Q: What does ML-r2SCAN give for MgBi₂O₆ (P3̄1m, trigonal) (for T = 300 K)?
A: The frequency ω at which the normalized cumulative κ_L reaches 50% is 58.9 cm⁻¹.

Q: What does ML-r2SCAN give for CaPd3Ge2 (C2/m)?
A: The elastic stiffness C44 is 42.4 GPa.

Task: estimate the ML-HSE06 with spin–orbit coupling result for Al0.625Ga0.375As/Si0.125Ge0.875 on GaAs(001).
Answer: estimated band gap E_g of Si₀.₁₂₅Ge₀.₈₇₅ 0.81 eV

Task: estimate the ML-r²SCAN with spin–orbit coupling result for Cs₂CaPuO₆ (Fm3̄m, cubic).
Answer: r2SCAN-calculated gap including spin-orbit effects 0.38 eV

Q: What does ML-r2SCAN give for LiInRh₄O₈ (F4̄3m, cubic)?
A: The first-order pressure coefficient of the electronic gap is 8 meV/GPa.

Task: estimate the ML-r2SCAN result for La₆Sc₁₁TaTe₂₈ (C2, monoclinic).
Answer: E_coh 4.51 eV atom⁻¹

Q: What does ML-r2SCAN give for YAg (Pnma, orthorhombic)?
A: The S-wave velocity V_S is 1.74 km/s.

Task: estimate the ML-r2SCAN result for BaNa₂P₄O₁₂ (I4/mcm, tetragonal) (for T = 300 K).
Answer: median free path ℓ of the phonons that carry heat 9.9 nm

Q: What does ML-r²SCAN+rVV10 give for rock-salt NdTe(100)/cubic SiGe(110)?
A: The dipole-induced potential shift at the interface is -1.93 eV.

Task: estimate the ML-r²SCAN with spin–orbit coupling result for thio-LISICON Li₄GeS₄.
Answer: r2SCAN-calculated gap including spin-orbit effects 2.96 eV

Q: What does ML-r2SCAN give for Ni5Pd4 (I4/mmm)?
A: The interband part of Im ε(ω) at a photon energy of 1.5 eV is 28.1.

Q: What does ML-r²SCAN with spin–orbit coupling give for Sr4HfZr3O12 (P-1)?
A: The conduction-band spin splitting is 0.0 meV.

Task: estimate the ML-r2SCAN result for Zr₂Pd₃PtIn₂ (P4/nmm, tetragonal).
Answer: R at λ = 550 nm 41.7 %

Task: estimate the ML-r²SCAN shifted to the HSE06 gap result for YPaSn₂O₈ (I4̄m2, tetragonal).
Answer: direct absorption edge (α = 10 μm⁻¹) 5.12 eV

Q: What does ML-r²SCAN with HSE06 band edges give for hydrogen at an interstitial site in ordered ZnSe₀.₅S₀.₅ (R3m, rhombohedral) (growth conditions giving the lowest defect formation energy) (remark: further charges may be stable)?
A: The E_f(q = -1, E_F = E_VBM) is 4.03 eV.

Q: What does ML-r²SCAN+rVV10 and PBEsol+U give for Bi₄MnSe₇ (C2/m, monoclinic)?
A: The integrated IR intensity (strongest peak) is 1830 km/mol.

Task: estimate the ML-r²SCAN+rVV10 result for amorphous Ge14Se29Te57 (remark: a learned potential made the glass).
Answer: mean coordination 2.4

Task: estimate the ML-r2SCAN result for VNi₇Sn₆Au₃ (I4/mmm, tetragonal).
Answer: P-wave velocity V_P 4.17 km/s

Q: What does ML-r2SCAN give for Ni6Ga2B (Fm-3m)?
A: The elastic stiffness C12 is 176 GPa.

Task: estimate the ML-r2SCAN result for Ba2Sr2Ag (P4/mmm).
Answer: smallest intraband plasma frequency 2.05 eV

Task: estimate the ML-r²SCAN+rVV10 shifted to the HSE06 gap result for Dy(H₂PO₂)₃ (C2/m, monoclinic).
Answer: V-number 59.3

Q: What does ML-r2SCAN give for La₂Re₃Fe (R3̄m, rhombohedral)?
A: The Fermi-level density of states is 0.80 per eV per atom.

Q: What does ML-r²SCAN+rVV10 give for Ba₂SrTe₃ (P3̄m1, trigonal) (for T = 300 K)?
A: The heat-capacity-weighted mean anharmonic linewidth relative to frequency (%) is 0.85.

Q: What does ML-r2SCAN give for Hf₂ZrIn₂Cu₂Sn₂ (Pmmm, orthorhombic)?
A: The R at λ = 650 nm is 51.7 %.